Properties predicted by machine learning for known or invented materials (not calculations):

ML-r2SCAN+rVV10 with HSE06 band edges run on tetragonal CsAuCl3 (001)/rhombohedral RbLaO2 (10-11) finished: valence offset (film less substrate) = 0.12 eV
ML-HSE run on Ga12O17S [Cm], interstitial O (remark: further charges may be stable) finished: transition level above valence band (0/-1) = 2.44 eV
ML-r²SCAN run on Ga9Pd3Zr2 [No. 15] finished: predicted band gap = 0.00 eV
ML-r2SCAN+rVV10 run on MnSe3Sn [No. 9], at T = 300 K finished: isotopically pure lattice thermal conductivity = 1.22 W/(m K)